BaGaTaO5 [C2/c], at 300 K | ML-DFT-r2SCAN | frequency at which the normalised accumulated lattice thermal conductivity reaches 90%: 225 cm^-1
As1 Ca4 Sb1 Te2 [No. 10] | ML-r2SCAN+rVV10 | elastic anisotropy index Aᵁ: 0.66